compound & method & remark & work of separation per unit area [J/m2] \\
\hline
PtSb(10$\bar{1}$0) [P6$_{3}$/mmc]/Te(10$\bar{1}$0) [P3$_{1}$21] interface, coincidence cell 2 & ML-r²SCAN+rVV10 & this method failed a lab check & 0.55 \\
Al(111) [Fm$\bar{3}$m]/Co$_{2}$MnAl(110) [Fm$\bar{3}$m] interface & ML-r²SCAN+rVV10 & this method failed a lab check & 3.88 \\
Fm-3m TiN(100) on P-3m1 La2O3(01-11) & ML-r²SCAN+rVV10 & this method failed a lab check & 1.05 \\
NiAs(10$\bar{1}$0) [P6$_{3}$/mmc]/ZnS(111)A [F$\bar{4}$3m] interface & ML-r²SCAN+rVV10 & this method failed a lab check & 0.77 \\
BaSnF6(01-12)/Cu2O(110), fit 2 & ML-r²SCAN+rVV10 & this method failed a lab check & 0.65 \\
CaSnO$_{3}$(001) [Pnma]/Ag$_{2}$O$_{3}$(010) [Fdd2] interface & ML-r²SCAN+rVV10 & this method failed a lab check & 2.06 \\
ZnTe(110) [F$\bar{4}$3m]/GaAs(110) [F$\bar{4}$3m] interface & ML-r²SCAN+rVV10 & this method failed a lab check & 0.84 \\
HfSiO$_{4}$(100) [I4$_{1}$/amd]/HgCdTe$_{2}$(100) [P$\bar{4}$m2] [zincblende (110)] interface, coincidence cell 4 & ML-r²SCAN+rVV10 & this method failed a lab check & 0.46 \\
BaMoO$_{3}$(100) [Pm$\bar{3}$m]/NbRu(110) [P4/mmm] interface & ML-r²SCAN+rVV10 & this method failed a lab check & 3.18 \\
TaNi$_{2}$(110) [I4/mmm]/Si(100) [Fd$\bar{3}$m] interface & ML-r²SCAN+rVV10 & this method failed a lab check & 3.47 \\
ScSi(010) [Cmcm]/Ba$_{4}$As$_{2}$O(001) [I4/mmm] interface & ML-r²SCAN+rVV10 & this method failed a lab check & 0.83 \\
YRh$_{2}$(100) [Fd$\bar{3}$m]/BiOF(001) [P4/nmm] interface & ML-r²SCAN+rVV10 & this method failed a lab check & 1.69 \\
Ni$_{3}$Sn$_{4}$(001) [C2/m]/Fe$_{4}$N(100) [Pm$\bar{3}$m] interface & ML-r²SCAN+rVV10 & this method failed a lab check & 3.16 \\
P42/nmc Zn3P2(001) on P63mc CdS(10-10) & ML-r²SCAN+rVV10 & this method failed a lab check & 0.78 \\
NbN(10$\bar{1}$0) [P$\bar{6}$m2]/LiO(10$\bar{1}$2) [P6$_{3}$/mmc] interface, coincidence cell 2 & ML-r²SCAN+rVV10 & this method failed a lab check & 1.89 \\
ZnSe$_{2}$(110) [Pa$\bar{3}$]/Te(0001) [R$\bar{3}$m] interface, coincidence cell 2 & ML-r²SCAN+rVV10 & this method failed a lab check & 0.35 \\
La$_{2}$O$_{3}$(0001) [P$\bar{3}$m1]/MnPt(110) [P4/mmm] interface & ML-r²SCAN+rVV10 & this method failed a lab check & 1.60 \\
Fm-3m Pd(100) on P63/mmc SrAgP(10-10) & ML-r²SCAN+rVV10 & this method failed a lab check & 2.40 \\
TaRu(110) [P4/mmm]/CuTe(001) [Pmmn] interface, coincidence cell 2 & ML-r²SCAN+rVV10 & this method failed a lab check & 1.81 \\
I4/m Ba2CaWO6(110) on F-43m AlAs(110) & ML-r²SCAN+rVV10 & this method failed a lab check & 1.08 \\
PdGe(011) [Pnma]/La$_{2}$Si$_{2}$O$_{7}$(011) [P2$_{1}$/c] interface & ML-r²SCAN+rVV10 & this method failed a lab check & 0.85 \\
CaSc$_{2}$O$_{4}$(001) [Pnma]/WSe$_{2}$(0001) [P6$_{3}$/mmc] interface & ML-r²SCAN+rVV10 & this method failed a lab check & 0.40 \\
LiTaO$_{3}$(11$\bar{2}$0) [R3c]/NdAlO$_{3}$(11$\bar{2}$0) [R$\bar{3}$c] interface & ML-r²SCAN+rVV10 & this method failed a lab check & 3.34 \\
YRh$_{2}$(111) [Fd$\bar{3}$m]/CdSe(10$\bar{1}$0) [P6$_{3}$mc] interface & ML-r²SCAN+rVV10 & this method failed a lab check & 1.99 \\
P21/c SrBiO3(011) on Fm-3m Na2Te(110) & ML-r²SCAN+rVV10 & this method failed a lab check & 0.84 \\
YSF(10$\bar{1}$0) [P6$_{3}$/mmc]/GaSb(110) [F$\bar{4}$3m] interface & ML-r²SCAN+rVV10 & this method failed a lab check & 0.38 \\
Th(100) [Fm$\bar{3}$m]/SiO$_{2}$(110) [I$\bar{4}$2d] interface & ML-r²SCAN+rVV10 & this method failed a lab check & 2.45 \\
P63/mmc V2AlC(0001) on Fm-3m Ir(100), fit 2 & ML-r²SCAN+rVV10 & this method failed a lab check & 6.96 \\
P63/mmc Zr(10-10) on Pnnm RuAs2(001) & ML-r²SCAN+rVV10 & this method failed a lab check & 4.31 \\
YF$_{3}$(101) [Pnma]/BaS(100) [Fm$\bar{3}$m] interface & ML-r²SCAN+rVV10 & this method failed a lab check & 0.60 \\
SiC$_{2}$N$_{4}$(110) [Pn$\bar{3}$m]/CuGaS$_{2}$(110) [I$\bar{4}$2d] interface, coincidence cell 3 & ML-r²SCAN+rVV10 & this method failed a lab check & 0.40 \\
Cr$_{3}$C$_{2}$(001) [Pnma]/NiB(111) [Cmcm] interface & ML-r²SCAN+rVV10 & this method failed a lab check & 4.37 \\